Surrogate-model predictions

Pm-3m Ca3PN(110) with a Fd-3m NdPt2(110) overlayer by estimated r2SCAN+rVV10 (remark: this method failed a lab check: work of separation) => work of separation 1.87 J/m²
Im-3m Cs(111) with a Fm-3m Au(111) overlayer by estimated r2SCAN+rVV10 => work of separation 0.98 J/m²
Pm-3m ErMg(100) on Pm-3m Mg3NF3(100) by estimated r2SCAN+rVV10 (remark: this method failed a lab check: work of separation) => work of separation 1.33 J/m²
P-3m1 SrMg2As2(0001) with a C2/c YNbO4(22-1) overlayer by estimated r2SCAN+rVV10 => work of separation 0.97 J/m²
Pm-3m HoRh(110) on Im-3m Ra(100) by estimated r2SCAN+rVV10 => work of separation 1.29 J/m²
P-3m1 Pr2O3(0001) with a P4_2/mmc PtS(100) overlayer by estimated r2SCAN+rVV10 => work of separation 1.42 J/m²
Pm-3m BaMoO3(100) with a Cmcm SrSn(111) overlayer by estimated r2SCAN+rVV10 => work of separation 1.67 J/m²
Ta(110) on Ta2C(01−11) (anti-CdI2 structure) by estimated r2SCAN+rVV10 (remark: this method has passed no lab check, and failed one on pairs that react) => work of separation 4.5 J/m²
P-3m1 HfTe2(0001) on P63/mmc Tc(0001) by estimated r2SCAN+rVV10 => work of separation 1.37 J/m²
P4/nmm InBi(001) with an I4/m Nb5Se4(100) overlayer by estimated r2SCAN+rVV10 => work of separation 0.37 J/m²
Pm-3m Pd3Sn(111) with a Pm-3m ScAl3(111) overlayer by estimated r2SCAN+rVV10 => work of separation 3.33 J/m²
P63/mmc PdTe(10-10) on Pnma SrHfO3(010) by estimated r2SCAN+rVV10 (remark: this method failed a lab check: work of separation) => work of separation 0.57 J/m²